The (210) surface of MgPd4In (F-43m) was studied in ML-r2SCAN, where its surface energy equals 1.29 J/m2. Within ML-HSE06 on a learned potential's paths, Sn_{i} migration in Mn2O6Sn (C2/c) (ion charge: 2, path: the easiest) is found to have a migration barrier of 1.31 eV.